Estimated by a model fitted to DFT

1:2 ordered perovskite Ba<sub>3</sub>MgNb<sub>2</sub>O<sub>9</sub>(01-11)/orthorhombic BaTiO<sub>3</sub>(100)
functional: ML-estimated r²SCAN+rVV10
work of separation (WoS): 2.9 J/m2

413 MAX phase AlTi<sub>4</sub>N<sub>3</sub>(0001)/monoclinic Ga<sub>2</sub>O<sub>3</sub>(100)
functional: ML-estimated r²SCAN+rVV10
remark: this method failed a lab check: work of separation
work of separation (WoS): 2.6 J/m2

Fm-3m PrH2(111) on P63mc InN(10-10)
functional: ML-estimated r²SCAN+rVV10
remark: this method failed a lab check: work of separation
work of separation (WoS): 1.9 J/m2

cubic CdF<sub>2</sub>(111)/rhombohedral GeSb<sub>2</sub>Te<sub>4</sub>(0001)
functional: ML-estimated r²SCAN+rVV10
work of separation (WoS): 0.3 J/m2

P63/mmc Ta3AlC2(0001) on Fm-3m NiSi2(111)
functional: ML-estimated r²SCAN+rVV10
work of separation (WoS): 3.8 J/m2

anti-ThCr2Si2-type Gd<sub>2</sub>BiO<sub>2</sub>(103)/cubic LiBr(110)
functional: ML-estimated r²SCAN+rVV10
remark: this method failed a lab check: work of separation
work of separation (WoS): 0.6 J/m2

β′-TaRu(101)/cubic TaN(100)
functional: ML-estimated r²SCAN+rVV10
work of separation (WoS): 4.1 J/m2

monoclinic NbSb<sub>2</sub>(20-1)/cubic Lu<sub>2</sub>Ti<sub>2</sub>O<sub>7</sub>(100)
functional: ML-estimated r²SCAN+rVV10
remark: this method failed a lab check: work of separation
work of separation (WoS): 0.8 J/m2

bcc Mo(111)/tetragonal Bi<sub>2</sub>O<sub>2</sub>Te(103)
functional: ML-estimated r²SCAN+rVV10
remark: this method failed a lab check: work of separation
work of separation (WoS): 2.4 J/m2

cubic TmAu(100)/orthorhombic Y<sub>3</sub>Ge<sub>5</sub>(011)
functional: ML-estimated r²SCAN+rVV10
work of separation (WoS): 2.5 J/m2

L12 ThRh<sub>3</sub>(110)/cubic ZrRu(100)
functional: ML-estimated r²SCAN+rVV10
work of separation (WoS): 5.2 J/m2

chalcopyrite-type CuPN<sub>2</sub>(110)/orthorhombic Sr<sub>2</sub>SnS<sub>4</sub>(010)
functional: ML-estimated r²SCAN+rVV10
work of separation (WoS): 0.7 J/m2